Estimates, from a fitted model

For each compound: ML-estimated elastic constant C11 [GPa]; ML-estimated Debye temperature [K]; ML-estimated highest phonon frequency [cm⁻¹]; ML-estimated thermal conductivity λ [W/(m K)]; ML-estimated shear modulus [GPa]
CdCl = 30.7 160 230 1.3 9.8
CeBr2 = 50.0 155 180 1.5 11.0
LuAg = 115 214 110 43 32.9
Sb5.23Te1.77Mo3 = 181 290 260 4.2 64
MnAlPt2 = 228 267 270 40 63
PbTe13 = 46.5 147 150 1.3 14.2
HoSi2Pt2 = 229 246 430 22 44.2
YSe0.9S0.1 = 191 263 260 15 36.8
Zn0.25Ca0.75 = 33.4 223 180 57 9.4
Cu1.3Al0.7Se1.9 = 97 250 370 4.6 24.7
Zn0.934Co0.0312Fe0.1248Mn0.91 = 141 375 280 12 53
Al1.9Ba0.081Fe2.925Mg0.069S11.25Si3Te0.75 = 89 318 620 1.5 24.8
Tl3SbCl6 = 24.4 127 250 0.33 7.1
Mn2.632Nb0.168In = 137 318 260 6.3 53
MgSb2Pb3O9 = 160 328 740 1.8 54
Ti0.68V0.32 = 143 284 280 15 30.6